| Crystal | Functional | Specific interfacial energy [J/m^2] |
|---|---|---|
| LaSe contact on SiGe(100) | ML-r2SCAN | 0.6 |